Estimated by a model fitted to DFT

Calculations on P63/mmc Co(10-10) on R-3c NaNO3(11-20) with surrogate r2SCAN+rVV10 (remark: this method failed a lab check: work of separation) yield a work of separation W_sep of 0.72 J m⁻².
Calculations on hexagonal PdTe(0001)/hexagonal La(0001) with surrogate r2SCAN+rVV10 yield a work of separation W_sep of 3.07 J m⁻².
With surrogate r2SCAN+rVV10, we obtain for cubic Laves phase YRh2(111)/tetragonal CoPt(100) a work of separation W_sep of 3.92 J m⁻².
Calculations on Pm-3m YMg(100) on P4/mmm SrNb4O6(001) with surrogate r2SCAN+rVV10 yield a work of separation W_sep of 2.14 J m⁻².
With surrogate r2SCAN+rVV10, we obtain for Cu3Au-type HfIr3(111)/cubic HfW2(111) a work of separation W_sep of 6.02 J m⁻².
Calculations on Al(001) on BaWO4(101) (scheelite structure) with surrogate r2SCAN+rVV10 (remark: this method failed a lab check: a work of adhesion's change between two substrates) yield a work of separation W_sep of 0.57 J m⁻².
Calculations on cubic CoGa(110)/1T-PtTe2(0001) with surrogate r2SCAN+rVV10 yield a work of separation W_sep of 1.11 J m⁻².
With surrogate r2SCAN+rVV10, we obtain for Pm-3m YPd3(100) on Fm-3m Ni(100) a work of separation W_sep of 3.6 J m⁻².